Estimated by a model fitted to DFT

[estimated HSE06] α-quartz SiO2, C_Si-Ca_Si complex: binding energy of the -2 complex = 1.13 eV